| formula | space group | system | method | remark | result |
|---|---|---|---|---|---|
| CsFrTa₄O₁₀F₂ | I4̄m2 | - | ML-r²SCAN | - | formation energy -3.12 eV/atom |
| Ag₂SO₄(111) [Fddd] with a TmMg(110) [Pm3̄m] overlayer | - | - | ML-r2SCAN+rVV10 | this method failed a lab check | work of separation 2.87 J/m² |
| CsTi₉N₁₂(100) surface | C2/m | - | an ML model of the study of adsorption in HSE06+D4 (starting from r2SCAN+rVV10's structures) | - | adsorption energy of O by HSE06+D4 1.21 eV |
| CaBi₂HfO₆ | R3 | Bi-on-Ca antisite defect, optimal growth conditions for forming the defect | ML-r2SCAN with HSE06 band edges | further charges may be stable | formation energy with Fermi level in mid gap 0.02 eV |